Machine-learning estimates

| compound | method | remark | density [g/cm³] |
|---|---|---|---|
| amorphous Fe80Zr8B12 | ML-r2SCAN meta-GGA | a learned potential made the glass | 7.4 |